compound  symmetry  system  method  remark  result
ZrSi/Ge(110) interface  -  -  ML-r²SCAN  -  γ_int 0.76 J/m^2
CoNi2In4  R-3m  -  ML-r²SCAN  -  room-temperature resistivity 13.6 micro-ohm cm
amorphous Mn58Al24B18  -  -  ML-r²SCAN  a learned potential made the glass  volumetric mass density 5.02 g/cm^3
La3Ni  R-3  -  ML-r²SCAN  -  shear modulus 10.1 GPa
Sc3ZrCo4  R-3m  -  ML-r²SCAN  -  shear modulus 71 GPa
amorphous SiO2/HfO2 interface modified by an oxide layer of 50 at.% Ra and 50 at.% Th on a cation basis  -  -  ML-r²SCAN  a learned potential made the glass; this method failed a lab check; the HfO2 is largely crystalline  ΔVt -0.789 V
Ba3AuI5  Pnma  -  ML-r²SCAN+rVV10  -  m_h* 2.25 m₀
SiC  P63mc  F-for-C substitution  ML-HSE  further charges may be stable  trap level E_t − E_v (0/+1) 2.65 eV
Hg2BeTe3  Cmc21  (110) surface  ML-r²SCAN  -  surface energy σ 0.17 J/m^2
Si12H10SbN2O6  C2/c  -  ML-r²SCAN+rVV10  -  m_e* 2.9 m₀
Th3Hf  Cmcm  -  ML-r²SCAN  -  bulk modulus B 57 GPa
Cs3TlBr6  P21/c  -  ML-r²SCAN+rVV10  -  m_h* 7.6 m₀
Ba3ZnTa2O9  P-3m1  Ta vacancy  ML-HSE  further charges may be stable  trap level E_t − E_v (-1/0) 1.71 eV
Im-3m Na(100)/R-3c NdAlO3(0001) interface  -  -  ML-r²SCAN+rVV10  this method failed a lab check  W_sep 0.70 J/m^2
amorphous Bi2O3-P2O5-BaO (molar ratio 63:22.2:14.8)  -  -  ML-r²SCAN with HSE06's shift  a learned potential made the glass; this method failed a lab check  estimated Tauc gap 3.62 eV
amorphous Lu0.8Ta0.2O1.7 in contact with GaN  -  -  ML-r²SCAN with hybrid band edges  a learned potential made the glass; this method failed a lab check  electron injection barrier 1.62 eV
Na2BaHfF8  I-4m2  -  ML-r²SCAN  -  estimated band gap 7.52 eV
P6/mmm MgB2(10-10) on Pnma GdGaO3(100)  -  -  ML-r²SCAN+rVV10  this method failed a lab check  W_sep 2.45 J/m^2
Hf4U3V6Si3  P63/mmc  -  ML-PBEsol with spin–orbit coupling  -  room-temperature resistivity 190 micro-ohm cm
Ho3Ni8Sn4  P63mc  (10-10) surface  ML-r²SCAN  -  WF 3.41 eV
K3Ag3As2  R-3m  C-for-As substitution, in the growth that favours it most  ML-r²SCAN+rVV10 with HSE06 band edges  further charges may be stable  formation energy with the Fermi level at midgap 4.04 eV
CrMo2Cl6F24  R3m  -  ML-r²SCAN  -  shear modulus 4.81 GPa
CaNi5  P6/mmm  paired Ca-on-Ni and Ni-on-Ca antisites, charge: 0  ML-r²SCAN  -  formation energy of a close antisite pair 3.04 eV
GaAsSb (68.75% Sb)–GaAsP (43.75% P) heterointerface grown on GaAs(001)  -  -  ML-HSE06 with spin–orbit coupling  this method failed a lab check  E_v(first layer) - E_v(second layer) 0.98 eV